Estimates for ideal, clean interfaces

At the ML-estimated r2SCAN+rVV10 level, Fm-3m YP(100) on Cmc21 MoP2(010) shows a separation work of 0.9 J/m^2.

At the ML-estimated r2SCAN+rVV10 level, cubic NbIr3(110) covered by cubic BaNbO3(110) shows a separation work of 2.88 J/m^2.

At the ML-estimated r2SCAN+rVV10 level, cubic Li2AgSb(110) covered by cubic RbCl(110) shows a separation work of 0.58 J/m^2.

According to ML-estimated r2SCAN+rVV10, cubic PrMg(100) covered by tetragonal Fe2B(001) has a separation work of 3.24 J/m^2.